Crystal & Theory & Remark & Threshold-voltage change (ΔV$_{TH}$) [V] \\
\hline
amorphous SiO2/HfO2 with an oxide layer of 75% Ce and 25% La & ML-r2SCAN meta-GGA & a learned potential made the glass; this method failed a lab check; the HfO2 is largely crystalline & -0.509 \\